Estimated by a model fitted to DFT

With ML-r2SCAN+rVV10, we obtain for tetragonal MgH$_2$(110) on cubic Li$_2$Se(110) a work of separation per unit area of 0.5 J/m².